# Approximate values from a learned model for known or invented materials

La3Ni2Co7 (R-3m) was studied in ML-r²SCAN, where its plasma frequency equals 2.1 eV.
Within ML-r2SCAN+rVV10, InRhSb (P3m1) is found to have a plasma frequency of 5.4 eV.
NaLa$_4$S$_6$ (Cmcm) was studied in ML-r2SCAN+rVV10, where its plasma frequency equals 1.7 eV.
Within ML-r²SCAN, CaMoRu$_2$ (Fm$\bar{3}$m) is found to have a plasma frequency of 3.1 eV.